These calculated values have been blurred a little, so none is exact.

For Si-site Ga at the junction of amorphous Ti₀.₅₀(Si,Ge)0.50 with Si₀.₅Ge₀.₅ (wide sample no. 3, plane 5, site no. 3, local environment: 1 Ge, 3 Si), we find the approximate r2SCAN (VASP, relaxed) segregation energy relative to the bulk to be 0.0 eV.
We report the approximate HSE06 + spin-orbit coupling segregation energy relative to the bulk for the phosphorus dopant replacing silicon at site 1 of atomic plane 4 (coordinated by 4 Si) at the interface between silicon and amorphous Hf₀.₅₀Si₀.₅₀, sample 3 as about -0.45 eV.
Using approximate HSE06 + spin-orbit coupling, we find that the segregation energy relative to the bulk for an amorphous Ti₀.₅₀Si₀.₅₀ contact on Si (sample 7) with As in place of the Si atom at site 3 in the film (adjacent to 7 Ti and 1 Si) is -0.77 eV.
The predicted segregation energy relative to the bulk for the boron dopant replacing silicon at site 1 of atomic plane 3 (coordinated by 4 Si) at the interface between silicon and amorphous Ti₀.₅₀Si₀.₅₀, sample 26, using approximate r2SCAN (VASP, relaxed, k points: 4), is about -0.91 eV.
What does approximate r2SCAN (Ansatz, on VASP's structure) give for the segregation energy relative to the bulk of boron substituted for silicon at site 5 (next to 1 Ti and 4 Si) in atomic layer 1 of wide sample 6 of an amorphous Ti₀.₅₀Si₀.₅₀ contact on silicon? about -0.57 eV.
The approximate HSE06 (VASP, unrelaxed) segregation energy relative to the bulk for In for Ge in the film (site 17, with 5 Ti, 1 Ge and 3 Si as neighbours) at a contact of amorphous Ti0.50(Si,Ge)0.50 on Si0.5Ge0.5, wide sample 3 is 0.45 eV.
